Learned estimates of DFT results for known or invented materials.

At the ML-r²SCAN+rVV10 level, Fd-3m YPt2(111) on P21/m PbTi3O7(001) (remark: this method failed a lab check) shows a work of separation of 2.85 J/m².

At the ML-r²SCAN level, a dilute solid solution of zinc in body-centered cubic vanadium shows a heat of solution from its element of -0.05 eV.

According to ML-r²SCAN, averaged at 300 K, over all directions, Mg5NiO6 (C2/m, no. 12) has a mean hole mass of 5.3 mₑ.

According to ML-r²SCAN with HSE06's shift, Ge0.7Al0.17Ti0.13Ox glass (remark: a learned potential made the glass; this method failed a lab check) has a predicted Tauc gap of 4.75 eV.

At the ML-r²SCAN level, amorphous In13As9Hf78 (remark: a learned potential made the glass) shows a static dielectric constant of 18.5.

At the ML-r²SCAN level, ZrCu4Zn (F-43m, no. 216) shows a predicted band gap of 0.00 eV.

According to ML-r²SCAN+rVV10, bilayer AlSb2S4Cl (remark: this method failed a lab check) has a work of separation of 0.348 J/m².

At the ML-r²SCAN level, Ti6Ag6B9Ir22 (Cmmm, no. 65) shows an energy of formation of -0.51 eV/atom.

According to ML-HSE06 + SOC, In0.3125Al0.6875P/GaAs0.8125P0.1875 on GaAs(110) (remark: this method failed a lab check) has a hole barrier from the first layer into the second of -0.76 eV.

At the ML-HSE06 + SOC level, the In0.5625Al0.4375As0.9375Sb0.0625/AlSb heterojunction on InAs0.3125P0.6875(110) (remark: this method failed a lab check) shows a hole barrier from the first layer into the second of -0.58 eV.

At the ML-r²SCAN+rVV10 level, the (010) surface plane of KHPo (Pbca, no. 61) shows an ionization energy of 4.17 eV.

At the ML-r²SCAN+rVV10 level, a Ru4Si3(001)/GeS(100) stack (remark: this method failed a lab check) shows a work of separation of 1.50 J/m².